According to ML-r²SCAN, the Tc impurity in Ir at T = 650 K has a free energy of segregation to grain boundaries of -0.06 eV.
At the ML-r²SCAN level, the (105) tetragonal Nb4Ge4Sb3Te surface [P4mm, tetragonal] shows a work function of 4.45 eV.